compound  functional  remark  electron barrier from In0.125Ga0.875As into Zn0.375Cd0.625S0.625Se0.375 [eV]
Ga0.875In0.125As/Zn0.375Cd0.625S0.625Se0.375 heterojunction, pseudomorphic on GaP(110)  ML-HSE06+SOC  this method failed a lab check  -0.30